Surrogate-model predictions

Compound; Symmetry; System; Method; Result
AlN; P63mc; Ni migration by the interstitial mechanism, wurtzite, charge +1; estimated r2SCAN; migration energy 1.02 eV
TiC; Fm-3m; I_Ti–V_Ti complex, rock-salt; ML-estimated r2SCAN; migration barrier 4.96 eV
quartz-type GeO2; -; interstitial B atoms with charge +1; ML-estimated HSE06; migration energy 1.84 eV
SiGe; F-43m, no. 216; vanadium diffusing interstitially, ordered zinc-blende, neutral; ML-HSE06 hybrid DFT; migration barrier 1.36 eV
W; Im-3m; vacancy-mediated iron diffusion, bcc, on W's site, paired with a vacancy of W; ML-estimated r2SCAN; migration barrier 1.92 eV
Sc2O3; -; -1 state of Sb(i), bixbyite; ML-r2SCAN; energy barrier for diffusion (excluding formation) 1.12 eV
CaF2; Fm-3m; Cr_int, q = +2, fluorite-type; ML-predicted r2SCAN; migration barrier 1.82 eV
TiO2; I41/amd; vacancy-mediated molybdenum diffusion, anatase, on Ti's site, paired with a vacancy of Ti, charge -2; ML-r2SCAN; rate-limiting migration barrier 2.66 eV
SiC; P63mc; Zr_C bound to a nearest-neighbour C vacancy in charge state -1, 4H; ML-r2SCAN; rate-limiting migration barrier 4.55 eV
ZrO2; P42/nmc; Lu migration by the vacancy mechanism, tetragonal, on Zr's site, paired with a vacancy of Zr, charge -5; ML-estimated HSE06; energy barrier for diffusion (excluding formation) 3.27 eV
ZnTe; -; La atom at an interstitial site in charge state +3, zinc-blende; estimated r2SCAN; kinetic barrier to long-range diffusion 1.28 eV
Y2O3; -; N on interstitial sites with charge -1, bixbyite; ML-estimated HSE06; migration barrier 1.7 eV
Al2O3; -; Co(i)(0), corundum; surrogate r2SCAN; migration barrier 1.71 eV
SnO; P4/nmm; +2 state of the Be interstitial, tetragonal; ML-predicted r2SCAN; migration barrier 0.74 eV
Ge; Fd-3m; Ti migration by the vacancy mechanism, diamond-cubic, on Ge's site, paired with a vacancy of Ge, charge -2; ML-HSE06; migration enthalpy 1.5 eV
GaN; P63mc; Sr atom at an interstitial site in charge state +2, wurtzite; ML-r2SCAN; migration enthalpy 1.22 eV
BeO; P63mc; interstitial Ti diffusion, wurtzite, charge +4; estimated r2SCAN; diffusion barrier 2.33 eV
LiTaO3; R3c; +1 state of mobile interstitial Al, rhombohedral; surrogate r2SCAN; kinetic barrier to long-range diffusion 1.52 eV
C54 TiSi2; -; vacancy-assisted Hf on Ti sites (with V_Ti); ML-predicted r2SCAN; rate-limiting migration barrier 4.38 eV
MoS2; -; P_int^+5, bulk 2H; surrogate r2SCAN; activation energy for migration 1.81 eV
C; -; Cr interstitial [+1], diamond-cubic; estimated r2SCAN; migration barrier 2.05 eV
HfO2; P21/c; Cu on interstitial sites in the 0 charge state, monoclinic; surrogate r2SCAN; kinetic barrier to long-range diffusion 1.97 eV
GaP; -; -1 state of the Ta_Ga–V_Ga complex, zinc-blende; estimated HSE06; migration barrier 2.21 eV
hafnon, HfSiO4; -; interstitial Ar atom in the -2 charge state; ML-predicted r2SCAN; rate-limiting migration barrier 0.62 eV
Ag; -; vacancy-assisted Re on Ag sites (with V_Ag), fcc; ML-r2SCAN; activation energy for migration 1.05 eV
AlAs; F-43m; mobile interstitial B [0], zinc-blende; surrogate HSE06; long-range migration barrier 0.81 eV
ZnSe; F-43m; Be interstitial in the +2 charge state, zinc-blende; ML-estimated r2SCAN; migration barrier 0.72 eV
ZrN; Fm-3m; Cu substituting N and migrating via a N vacancy, rock-salt; estimated r2SCAN; long-range migration barrier 3.56 eV
SnO2; P42/mnm; C migration by the vacancy mechanism, rutile, on O's site, paired with a vacancy of O, charge -2; surrogate r2SCAN; migration barrier 3.05 eV
zinc-blende CdTe; -; Re_Cd bound to a nearest-neighbour Cd vacancy carrying total charge -1; estimated r2SCAN; energy barrier for diffusion (excluding formation) 1.67 eV
La2O3; P-3m1; Li hopping via vacancies, hexagonal, on La's site, paired with a vacancy of La, charge -5; surrogate r2SCAN; migration barrier 1.28 eV
BN; F-43m; Br on interstitial sites [+1], zinc-blende; ML-r2SCAN; migration energy 2.52 eV